Estimates for ideal, clean interfaces

crystal, functional, remark, result
Tm (0001)/Ti3InN (111) interface, surrogate r2SCAN+rVV10, -, separation work 3.43 J/m2
GdAlO3 (001)/LiTa3O8 (110) interface, surrogate r2SCAN+rVV10, -, separation work 1.94 J/m2
Pd (111)–W2B (101) interface, surrogate r2SCAN+rVV10, "this method has passed no lab check, and failed one on pairs that react", ideal work of separation (W_sep) 4.8 J/m2
Pd2B (010)/CoGe2 (201) interface, surrogate r2SCAN+rVV10, -, separation work 2.4 J/m2
TiSi2 (111) [Fddd]/Ca (100) interface, surrogate r2SCAN+rVV10, -, separation work 1.99 J/m2
Bi3Se4 (0001)/LiGa (110) interface, surrogate r2SCAN+rVV10, -, separation work 1.22 J/m2
Hf3Si2 (110)/MgWO4 (110) interface, surrogate r2SCAN+rVV10, this method failed a lab check: work of separation, separation work 2.67 J/m2
W(110) on TiSi(110) (FeB structure), surrogate r2SCAN+rVV10, "this method has passed no lab check, and failed one on pairs that react", ideal work of separation (W_sep) 3.91 J/m2
Cs2HgO2 (101)/CeO2 (111) interface, surrogate r2SCAN+rVV10, -, separation work 0.27 J/m2
Hf3Si2 (111)/tetragonal YSi2 (001) interface, surrogate r2SCAN+rVV10, -, separation work 3.09 J/m2
Pa-3 PdAs2(110) on I-42m Cu2ZnSiTe4(110), surrogate r2SCAN+rVV10, this method failed a lab check: work of separation, separation work 0.87 J/m2
P4/nmm LaCuOS(001) on I41/a CaMoO4(001), surrogate r2SCAN+rVV10, -, separation work 0.75 J/m2